{"formula": "ScZnIn", "sg": "P-62m", "xc": "ML-r²SCAN", "modulus of rigidity [GPa]": 50}
{"formula": "Rb2KAlP2", "sg": "Ibam", "xc": "ML-HSE06", "estimated energy band gap [eV]": 1.88}